Zn3MgN (No. 221), Mg interstitial migration, path: the easiest / ML-r2SCAN on a learned potential's paths / E_m 0.49 eV
(20-3) Na4Ca3Ge2N6 surface (No. 12) / ML-r2SCAN+rVV10 / specific surface energy 0.91 J/m²
amorphous Se57Sb29As14 / ML-DFT-r2SCAN (remark: a learned potential made the glass) / static dielectric constant 23.4
Ti8N5 (No. 115), neutral vacancy on the N sublattice, μ_N at the N-rich limit / ML-DFT-r2SCAN / E_f 3.49 eV
amorphous Zr0.6Hf0.4O2 / ML-r2SCAN with HSE06's shift (remark: a learned potential made the glass; this method failed a lab check) / predicted Tauc optical gap 5.15 eV
Sr6As2NCl3 (No. 12) / ML-r2SCAN+rVV10 / effective hole mass 4.7 mₑ
Gd3YFe4O12 (Pm) / ML-DFT-r2SCAN / formation energy from the elements -2.80 eV/atom
InSnS (No. 166) / ML-r2SCAN+rVV10 / predicted energy gap 0.00 eV